Rough figures, taken from calculations and perturbed at random

When substitutional N on the Si site next to Zn at a site normally held by Si in silicon is calculated with approximate HSE06, the 0/-1 ionization level above the VBM is 0.7 eV. We ran approximate HSE06 on substitutional Sr on the Hf sublattice in monoclinic HfO2 in P21/c (remark: the host may rearrange around Sr_Hf(+1); the host may rearrange around Sr_Hf(0)) and found that its thermodynamic charge transition level (+1/0) from the valence band is 0.69 eV. We ran approximate HSE06 on a complex of C on the O sublattice and the Mg_Ga substitutional defect at nearest-neighbour separation in β-Ga2O3 (remark: C_O–Mg_Ga(+5) has rearranged away from the named sites; C_O–Mg_Ga(+5) may not be converged; the host may rearrange around C_O–Mg_Ga(+5); C_O(+5) may not be converged) and found that its stabilization energy of the pair in C_O(+5) + Mg_Ga(0) → C_O–Mg_Ga(+5) is 3.97 eV. We ran approximate r2SCAN on the +2 state of diffusing Zr interstitials in Ge in Fd-3m (diamond-cubic, unpaired electrons: 2) and found that its energy barrier for diffusion (excluding formation) (in all three dimensions) is 1.2 eV. We ran approximate HSE06 on migration of interstitial Ta in YF3 in Pnma (orthorhombic, charge +5) (remark: The lowest form's or the saddle's largest moves, in the smaller cell and then in HSE06, add up to over 0.8 Å, so HSE06's value is less sure) and found that its migration enthalpy (along [0 1 0]) is 1.29 eV. We ran approximate HSE06 on the Zr_La-V_La pair in A-La2O3 (remark: the host may rearrange around Zr_La–v_La(-4); Zr_La–v_La(-4) may not be converged) and found that its defect-pair binding energy for Zr_La(-1) + v_La(-3) → Zr_La–v_La(-4) is -0.15 eV. We ran approximate HSE06 on fluorine replacing an oxygen atom next to tungsten at a hafnium site in Hf0.5Zr0.5O2 in hafnia's polar orthorhombic form, with Hf and Zr in alternate (001) planes and found that its binding energy (positive if they attract) (Fermi level at mid-gap) is -0.54 eV. When the N_S-Ta_W complex in bulk 2H-WS2 is calculated with approximate HSE06, the E(0/-1) − E_VBM is 0.25 eV. We ran approximate r2SCAN on vacancy-mediated Pd_Ag (V_Ag partner) in Ag in Fm-3m (fcc) and found that its migration energy (in all three dimensions) is 1.35 eV. When the N interstitial, q = +1 in 3C-SiC (unpaired electrons: 2) is calculated with approximate r2SCAN (remark: If the spin changes on the way, to 0 unpaired electrons, the barrier in r2SCAN could be as low as 1.42 eV; If the spin changes on the way, to 0 unpaired electrons, the barrier in HSE06 could be as low as 1.19 eV), the long-range migration barrier (in all three dimensions) is 2.92 eV. We ran approximate HSE06 on Ca on Al's site next to Zr on Al's site in α-Al2O3 in R-3c and found that its binding energy with the Fermi level at the valence band's top is 0 eV. When vacancy-assisted S on O sites (with V_O) with charge +2 in SnO2 in P42/mnm (rutile) is calculated with approximate HSE06, the activation energy for migration (along [0 0 1]) is 2.2 eV. When B on Si's site next to N on O's site in hafnon (HfSiO4) is calculated with approximate HSE06 (remark: B_Si–N_O(+1) has rearranged away from the named sites), the +3/+1 ionization level above the VBM is 1.7 eV. We ran approximate r2SCAN on Ni(i) in charge state 0 in C (diamond-cubic) and found that its kinetic barrier to long-range diffusion (in all three dimensions) is 0.26 eV. When the Si_Ga-Te_P complex in zinc-blende GaP in F-43m is calculated with approximate HSE06, the energy released by the reaction Si_Ga(+1) + Te_P(+1) + 2 e⁻ → Si_Ga–Te_P(0) is 0.85 eV. We ran approximate HSE06 on a C atom occupying an O site paired with N in place of one O atom in α-quartz SiO2 and found that its pair binding energy for a Fermi level at mid-gap is 2.28 eV.